Q: What does ML-r2SCAN+rVV10 with HSE06 band edges give for P63/mmc Nb2AlC(0001) on Pnma YScO3(100) (remark: this method failed a lab check)?
A: The electron barrier height is 1.79 eV.